Properties predicted by machine learning for known or invented materials (not first-principles results)

At the ML-r2SCAN meta-GGA level, Mg4Al7Ru8Pt8 in Pmmm (remark: probably metallic, and in good metals electrons carry most of the heat) shows a glass limit of κ_lat of 1.07 W/(m·K). At the ML-r2SCAN meta-GGA level, Ga5O(SbO4)3 in P63/m shows a hole eff. mass (c direction) of 2.67 m_e. According to ML-r2SCAN+rVV10, ZrP2S8 in P-4n2 has an in-plane (ab) electron effective mass of 2.66 m_e. At the ML-r2SCAN+rVV10 level, the hexagonal Ta2GaC (0001)/tetragonal SrMoO4 (112) interface shows a minimum interfacial distance of 2.00 Å.